Values estimated by a neural network (not simulated directly)

We ran ML-RPBE on In$_3$Y$_7$C$_2$ (010) [Cmmm] and found that its adsorption energy of Cl by RPBE is -2.45 eV.
We ran ML-r²SCAN+rVV10 on amorphous boron hafnium magnesium silicon oxide (B$_{0.35}$Hf$_{0.25}$Mg$_{0.2}$Si$_{0.2}$O$_{1.625}$) (remark: a learned potential made the glass) and found that its formation energy is -3.04 eV/atom.
We ran ML-r²SCAN+rVV10 on amorphous tungsten bismuth oxide (W$_{0.61}$Bi$_{0.39}$O$_{2.415}$) (remark: a learned potential made the glass) and found that its Young's modulus is 38.7 GPa.
We ran ML-HSE06 on MgSrO2 [C2/c] and found that its electronic permittivity is 3.12.
We ran ML-r²SCAN on Al$_2$Zn$_3$Cu$_4$ [P$\bar{3}$m1] and found that its bulk modulus is 131 GPa.
We ran ML-r²SCAN+rVV10 on Au(111) in contact with Mo-terminated Mo$_3$Si(110) (remark: this method failed a lab check) and found that its work of separation is 3.45 J/m².
We ran ML-r²SCAN on Sn$_2$VTi$_2$C$_2$ [P$\bar{3}$m1] and found that its mean linear thermal expansion at 300 K is 9.3 ppm/K.
When Pt$_9$VNb$_2$ [Cmm2] is calculated with ML-r²SCAN, the estimated band gap is 0.00 eV.
We ran ML-r²SCAN on TaTi$_2$N [C2/m] and found that its shear modulus is 86 GPa.
When amorphous Al70Co30 oxide is calculated with ML-r²SCAN+rVV10 (remark: a learned potential made the glass), the Young's modulus is 149 GPa.
When the (0001) surface of ScHfN2 [P-3m1] is calculated with ML-r²SCAN, the work function is 4.21 eV.
We ran ML-r²SCAN+rVV10 with HSE06 band edges on P63/mmc MgMoN2(0001) on P-3m1 Ge2Sb2Te5(0001) and found that its valence offset (film less substrate) is 0.60 eV.
We ran ML-r²SCAN on amorphous Zr-B-Nb (37 at.% B and 8 at.% Nb, balance Zr) (remark: a learned potential made the glass; the modulus is about 15% above a fully relaxed glass's) and found that its Young's modulus is 133 GPa.
We ran ML-r²SCAN+rVV10 on amorphous Al-Sn-Si-Ge-O (cation ratio Al:Sn:Si:Ge = 84:6:5:5) (remark: a learned potential made the glass) and found that its density is 3.56 g/cm³.
When amorphous La0.8Hf0.2O1.6 on 3C-SiC is calculated with ML-r²SCAN with hybrid band edges (remark: a learned potential made the glass; this method failed a lab check), the electron barrier is 2.92 eV.
When a film of CaCd$_2$As$_2$(0001) (P$\bar{3}$m1) on Al$_2$Ge$_2$O$_7$(100) (C2/c) is calculated with ML-r²SCAN+rVV10 (remark: this method failed a lab check), the work of separation is 0.75 J/m².
When Li2Pa2VAg3O10 [P21] is calculated with ML-r²SCAN, the hole mass is 3.7 m_e.
When SnNiCaO$_4$ [R3] is calculated with ML-r²SCAN+U, the hole mass is 7.9 m_e.
When a neutral Se vacancy ($\mathrm{V_{Se}}$) in TaKSe$_3$ [P2$_1$] (Se-rich) is calculated with ML-r²SCAN, the formation energy is 1.86 eV.
When amorphous aluminum silicon magnesium oxide (Al$_{0.65}$Si$_{0.3}$Mg$_{0.05}$O$_{1.625}$) is calculated with ML-r²SCAN+rVV10 (remark: a learned potential made the glass), the density is 2.87 g/cm³.
When Np$_2$Zr$_3$Ba$_5$Se$_{15}$ [Pca2$_1$] is calculated with ML-r²SCAN+rVV10, the mean lattice thermal conductivity with one isotope of each element at 300 K by the Boltzmann equation in r2SCAN is 0.87 W/(m K).
We ran ML-r²SCAN on Sc3Zn3In3B4Pt16 [I-4m2] and found that its estimated band gap is 0.00 eV.
When TaB$_3$W$_2$Se$_3$S$_4$ [P3m1] is calculated with ML-r²SCAN+U+rVV10 and HSE06, the static dielectric constant is 9.8.
When CdCs$_2$GeTe$_4$ (001) [Fddd] is calculated with ML-r²SCAN+rVV10, the ionization potential is 4.48 eV.